# A fitted model's guesses

formula; symmetry; case; theory; remark; result
AlPO₄; I4₁/amd; aluminum vacancy migration, ion charge: 3, path: the easiest; ML-r2SCAN on a learned potential's paths; -; migration energy barrier 2.16 eV
Nb₄LiSb₄C₁₄; R3̄m; -; ML-r2SCAN+rVV10; -; B0 101 GPa
In₈Ni₄Y; I4/mmm; (301) face; ML-r2SCAN meta-GGA; -; vacuum work function 4.18 eV
β-AlₓIn₁₋ₓGaO₃ (x = 0.75)/β-Al₀.₅In₀.₂₅Ga₁.₂₅O₃ heterojunction, coherently strained to (010)-oriented β-Al₁.₂₅In₀.₂₅Ga₀.₅O₃; -; -; an ML model of a dielectric-dependent hybrid + SOC; this method failed a lab check; barrier height for electrons going from the first layer to the second layer -0.30 eV